## amorphous SiO<sub>2</sub>/HfO<sub>2</sub> with a mixed-oxide dipole layer (50% Lu, 50% Tl)
ML-DFT-r2SCAN results
remark: a learned potential made the glass; this method failed a lab check; the HfO2 is largely crystalline
threshold-voltage change (ΔV<sub>TH</sub>): -0.742 V

## amorphous SiO<sub>2</sub>/HfO<sub>2</sub> with a mixed-oxide dipole layer (75% P, 25% Ca)
ML-DFT-r2SCAN results
remark: a learned potential made the glass; this method failed a lab check; the HfO2 is largely crystalline
threshold-voltage change (ΔV<sub>TH</sub>): -0.546 V